Rough figures, taken from calculations and perturbed at random

crystal	symmetry	system	functional	remark	result
tetragonal rutile tin(IV) oxide	-	Mg_Sn defect	approximate hybrid DFT (HSE06)	-	E_CBM - E(0/−) 2.04 eV
wurtzite GaN	P63mc	Mn on Ga's site next to S on N's site	approximate hybrid DFT (HSE06)	-	E_CBM - E(+/0) 2.33 eV
monoclinic hafnium(IV) oxide	-	V_Hf-V_O pair	approximate hybrid DFT (HSE06)	v_Hf–v_O(-4) may not be converged; v_Hf–v_O(-5) may not be converged; at or just beyond a band edge in HSE06	E_CBM - E(4−/5−) 0.13 eV
4H-carborundum	P6₃mc	N_C-S_C pair	approximate hybrid DFT (HSE06)	-	E_CBM - E(+/0) -0.59 eV